Learned estimates of DFT results for known or invented materials (not calculations):

formula & space group & method & imaginary part of the interband dielectric function at 3 eV \\
\hline
CeNi6Zn6 & Immm, #71 & ML-r²SCAN & 12.5 \\